Zr3Cu4Si2 on 6H-SiC(0001)
functional: ML-r2SCAN with HSE06 band edges
remark: this method failed a lab check
n-type Schottky barrier height: 0.58 eV